# Machine-learning estimates for materials that may not exist (not simulated directly)

compound & space group & functional & formation energy from the elements [eV/atom] \\
\hline
LaY$_{4}$Hf$_{3}$Pd$_{4}$ & F222 & ML-DFT-r2SCAN & -0.52 \\
Ca2RuO5 & P212121 & ML-r2SCANh & -2.17 \\
VCuAl & P4/nmm & ML-DFT-r2SCAN & -0.23 \\
Ni$_{3}$Pt$_{4}$Cu & I4/mmm & ML-DFT-r2SCAN & -0.13 \\